Machine-learning estimates, not calculations

Compound	Theory	Remark	Ideal work of separation [J m-2]
R-3m RbLuSe2(0001) on Ibam Ba2ZnSb2(011)	ML-predicted r2SCAN+rVV10	-	0.22
CoAl(110) (Pm-3m) on top of Gd2BiO2(101) (I4/mmm)	ML-predicted r2SCAN+rVV10	-	1.46
V2GaC(0001) (P63/mmc) on top of CaMg2As2(10-11) (P-3m1)	ML-predicted r2SCAN+rVV10	this method failed a lab check: work of separation	2
Ni3Sn4(100) (C2/m) on top of TaSi2(10-11) (P6422)	ML-predicted r2SCAN+rVV10	-	2.79
I4/mcm CuAl2(110) on P-6m2 WC(11-20)	ML-predicted r2SCAN+rVV10	-	3.64
Ta3B2(100) (P4/mbm) on top of AlNbO4(110) (C2/m)	ML-predicted r2SCAN+rVV10	this method failed a lab check: work of separation	2.43
Ta2Ni(110) (I4/mcm) on top of MoO2(010) (P21/c)	ML-predicted r2SCAN+rVV10	-	4.05
Sr3BiN(110) (Pm-3m) on top of CaGeN2(100) (I-42d)	ML-predicted r2SCAN+rVV10	-	1.53
LaCd(110) (Pm-3m) on top of InSe(0001) (P-6m2)	ML-predicted r2SCAN+rVV10	this method failed a lab check: work of separation	1.14
TaN(100) (Fm-3m) on top of HoNiSb(110) (F-43m)	ML-predicted r2SCAN+rVV10	this method failed a lab check: work of separation	1.84
NbIr(100) (P4/mmm) on top of ZnSe(100) (F-43m)	ML-predicted r2SCAN+rVV10	this method failed a lab check: work of separation	2.35
B6O(0001) (R-3m) on top of PtF4(010) (Fdd2)	ML-predicted r2SCAN+rVV10	-	4.23